Rough figures, taken from calculations and perturbed at random

Migration of the C_{N}–V_{N} pair in β-trisilicon tetranitride (neutral charge state) was studied in approximate HSE (remark: In r2SCAN a form with the empty site further from the guest, or the host further rearranged, lies up to 0.4 eV below the lowest compact form; The program warned of excitonic_instability at the lowest form or on the highest hop, so an electronic state may not be the lowest; At the highest saddle the closed shell isn't the lowest electronic state), where its energy barrier for migration in at least the [0 0 1] direction equals 5.58 eV.
Within approximate HSE, N on O's site next to a vacancy of O in cubic Sc2O3 (Ia-3) is found to have a (2+/+) double donor level above the valence band of 1.49 eV.